Predictions of a model fitted to DFT for materials that may not exist

## Al₃Sc(111)–Sn-terminated CaSnO₃(010) interface
ML-r2SCAN+rVV10 with HSE06 band edges results
n-type Schottky barrier: 0.64 eV

## Au(001) on AlN(10−10) (wurtzite structure)
ML-r2SCAN+rVV10 with HSE06 band edges results
n-type Schottky barrier: 3.43 eV

## Sb(0001) on BaF2(111) (fluorite structure)
ML-r2SCAN+rVV10 with HSE06 band edges results
n-type Schottky barrier: 4.17 eV

## TiN(001) on In2O3(110) (bixbyite structure)
ML-r2SCAN+rVV10 with HSE06 band edges results
n-type Schottky barrier: -0.55 eV

## Ag(111)–MgSiN₂(100) interface
ML-r2SCAN+rVV10 with HSE06 band edges results
n-type Schottky barrier: 3.44 eV

## Pd(111) on LiTaO3(10−10) (lithium niobate structure)
ML-r2SCAN+rVV10 with HSE06 band edges results
n-type Schottky barrier: 2.14 eV

## Cu(001)–α-silicon nitride-type Si₃N₄(0001) interface
ML-r2SCAN+rVV10 with HSE06 band edges results
n-type Schottky barrier: 3.91 eV

## Sn(100)–LaPO₄(001) interface
ML-r2SCAN+rVV10 with HSE06 band edges results
n-type Schottky barrier: 3.18 eV